Machine-learning estimates, not calculations

According to estimated r²SCAN+rVV10, P-3m1 NiTe2(0001) deposited on Pnnm CuSe2(010) has an interface separation energy of 0.38 J/m².

At the estimated r²SCAN+rVV10 level, Fm-3m Ir2P(100) deposited on I-4 ZnIn2Se4(001) (remark: this method failed a lab check: work of separation) shows an interface separation energy of 2.33 J/m².

At the estimated r²SCAN+rVV10 level, Pb(111) on IrO2(110) (rutile structure) (remark: this method has passed no lab check, and failed one on pairs that react) shows a work of interfacial separation per unit area of 1.77 J/m².

At the estimated r²SCAN+rVV10 level, Pm-3m ScRh3(100) deposited on P6_3/mmc Be(0001) shows an interface separation energy of 4.89 J/m².

According to estimated r²SCAN+rVV10, Im-3m Nb(111) deposited on I4/mcm Ni2B(211) has an interface separation energy of 4.37 J/m².

According to estimated r²SCAN+rVV10, Ni(001) on Sn-ended Ti2SnC(0001) (211 MAX structure) (remark: this method has passed no lab check, and failed one on pairs that react) has a work of interfacial separation per unit area of 3.62 J/m².

At the estimated r²SCAN+rVV10 level, I4/mmm Y2BiO2(001) deposited on Pnma GeSe(100) (remark: this method failed a lab check: work of separation) shows an interface separation energy of 1.78 J/m².

According to estimated r²SCAN+rVV10, I4/mmm In(110) deposited on Fm-3m Co2MnGa(110) has an interface separation energy of 2.23 J/m².

At the estimated r²SCAN+rVV10 level, F-43m AlSb(111)A on Pa-3 RuTe2(111) shows an interface separation energy of 1.74 J/m².

At the estimated r²SCAN+rVV10 level, P6_3/mcm Mn5Ge3(10-10) deposited on P6/mmm ZrB2(10-11) shows an interface separation energy of 2.79 J/m².

At the estimated r²SCAN+rVV10 level, Fm-3m K2SnCl6(110) on Cmc21 Sr2Nb2O7(010) shows an interface separation energy of 0.22 J/m².

According to estimated r²SCAN+rVV10, P-62m Pd2Ge(10-10) deposited on Pnma Pt2Ge3(201) has an interface separation energy of 2.52 J/m².

According to estimated r²SCAN+rVV10, I4/mmm Gd2BiO2(101) deposited on F-43m AlP(111)A (remark: this method failed a lab check: work of separation) has an interface separation energy of 1.29 J/m².

According to estimated r²SCAN+rVV10, Im-3m Li(111) deposited on P-3m1 CaO2H2(0001) (remark: this method failed a lab check: work of separation) has an interface separation energy of 0.61 J/m².

At the estimated r²SCAN+rVV10 level, F-43m NiMnSb(110) deposited on Pm-3m VRh3(110) shows an interface separation energy of 3.71 J/m².

At the estimated r²SCAN+rVV10 level, a film of Mo(110) on SnO2-terminated BaSnO3(001) (cubic perovskite structure) (remark: this method failed a lab check: a work of adhesion's change between two substrates) shows a work of interfacial separation per unit area of 2.49 J/m².

At the estimated r²SCAN+rVV10 level, Fd-3m HfW2(111) deposited on Fm-3m Ag(111) shows an interface separation energy of 3.19 J/m².

According to estimated r²SCAN+rVV10, P6_3/mcm Sc5Si3(0001) deposited on Pmn2_1 Cu2CdSiSe4(010) (remark: this method failed a lab check: work of separation) has an interface separation energy of 2.13 J/m².

At the estimated r²SCAN+rVV10 level, I4/mmm Pt2Si(101) on Im-3m Ta(110) shows an interface separation energy of 4.1 J/m².

At the estimated r²SCAN+rVV10 level, Cmcm FeAl6(001) deposited on Pmn2_1 Cu2CdSiS4(010) (remark: this method failed a lab check: work of separation) shows an interface separation energy of 1.26 J/m².

At the estimated r²SCAN+rVV10 level, P-6m2 MoP(0001) on P42/mnm RuO2(101) shows an interface separation energy of 4.45 J/m².

At the estimated r²SCAN+rVV10 level, P6_3/mcm Ti5Si3(10-10) deposited on I4/m Hf5Te4(110) shows an interface separation energy of 2.45 J/m².

At the estimated r²SCAN+rVV10 level, P6_3/mmc Hf(0001) deposited on P-3m1 CaMg2As2(0001) (remark: this method failed a lab check: work of separation) shows an interface separation energy of 1.5 J/m².

At the estimated r²SCAN+rVV10 level, Fm-3m CaF2(111) deposited on P-3m1 AgScSe2(0001) shows an interface separation energy of 0.46 J/m².

According to estimated r²SCAN+rVV10, P6/mmm BaAg5(11-21) deposited on Fm-3m Cu(110) has an interface separation energy of 2.17 J/m².

At the estimated r²SCAN+rVV10 level, Fdd2 PtF4(100) deposited on P4_12_12 SiO2(101) shows an interface separation energy of 2.37 J/m².

According to estimated r²SCAN+rVV10, Pbcm PbO(100) deposited on Cmcm BaPdS2(010) has an interface separation energy of 0.47 J/m².

According to estimated r²SCAN+rVV10, P6_3/mmc Nd(0001) deposited on P6_3/mmc Tl(0001) has an interface separation energy of 1.54 J/m².

At the estimated r²SCAN+rVV10 level, Pm-3m SrTl(100) on Pm-3m PdCu3(110) shows an interface separation energy of 2.5 J/m².

According to estimated r²SCAN+rVV10, P3_112 V6C5(0001) deposited on Fd-3m YRh2(111) has an interface separation energy of 4.25 J/m².

According to estimated r²SCAN+rVV10, I4/mcm Cr5B3(101) deposited on P4/nmm LaOF(100) (remark: this method failed a lab check: work of separation) has an interface separation energy of 1.55 J/m².

According to estimated r²SCAN+rVV10, Cmc21 Ag5SbS4(110) on Fd-3m C(111) has an interface separation energy of 1.99 J/m².